Machine-learning estimates, not calculations

1. α-Al2O3, complex of substitutional Se on the O site and an extra Co atom between lattice sites at nearest-neighbour separation: estimated HSE06 charge-neutral pair binding energy 0.52 eV
2. 4H-SiC, sulfur on the silicon site next to titanium on the silicon site: ML-predicted HSE06 complex binding energy, S_Si(+1) + Ti_Si(0) → S_Si–Ti_Si(+1) 0.37 eV
3. HfZrO4 in Pc, nearest-neighbour configuration of Zn on the Hf sublattice and the Fe interstitial, an ordered alloy: ML-estimated HSE06 stabilization energy of the pair in Zn_Hf(-2) + Fe_i(+3) → Zn_Hf–Fe_i(+1) 2.22 eV
4. cuprite Cu2O, single Na atom replacing Cu and In at a site normally held by Cu side by side: ML-predicted HSE06 (remark: shallow levels aren't counted) +1/0 charge-state transition energy above the VBM 1.24 eV